ML-r2SCAN+U predicts that VFeAg2F12 [#47] has a CBM effective mass of 1.7 m_e. ML-r²SCAN gives Sc2Ti4O11 [#135] a CBM effective mass of 2.3 m_e. ML-r2SCAN+U predicts that MnGa2O4 (manganese gallate) [#82] has a CBM effective mass of 0.4 m_e. ML-r²SCAN predicts that Ba9Ca17VO27 [#156] has a CBM effective mass of 0.8 m_e. ML-r²SCAN gives AgInGeSe3 [#63] a CBM effective mass of 0.3 m_e. ML-r²SCAN gives Na2Co2RaAl4F20 [#14] a CBM effective mass of 48 m_e. ML-r2SCAN+rVV10 predicts that Rb2Sb4S7 [#2] has a CBM effective mass of 0.8 m_e. ML-r²SCAN gives SrMgO2 [#62] a CBM effective mass of 0.4 m_e. ML-r²SCAN gives BaSrBiSbO6 [#146] a CBM effective mass of 0.4 m_e. ML-r²SCAN gives Rb4TiSiF12 [#143] a CBM effective mass of 48 m_e. ML-r²SCAN gives KBaCuSnSe4 [#23] a CBM effective mass of 0.5 m_e. ML-r²SCAN predicts that NaBaScF6 [#163] has a CBM effective mass of 7 m_e. ML-HSE06 with spin-orbit coupling where it matters, over all directions predicts that In8Ga4Sb3P9 [#31] has a CBM effective mass of 0.09 m_e. ML-r2SCAN+rVV10 predicts that C12H12CoS [#5] has a CBM effective mass of 8 m_e. ML-r2SCAN+U predicts that CrTiSnO6 [#102] has a CBM effective mass of 7 m_e. ML-r2SCAN+rVV10 gives BaIF4 [#140] a CBM effective mass of 1.7 m_e.